ML estimates for materials that may not exist (not calculations)

With ML-r2SCAN+rVV10, we obtain for Zn(0001) on N-ended MoN(11−20) (δ-MoN structure) (remark: this method failed a lab check) a work of separation of 0.75 J/m².
With ML-r2SCAN+rVV10, we obtain for Sn(100) on InTaO4(−111) (wolframite structure) (remark: this method failed a lab check) a work of separation of 0.64 J/m².